# Neural-network predictions for known or invented materials

ML-r²SCAN run on RbC9 (P63/mmc) finished: bulk modulus B_0 = 109 GPa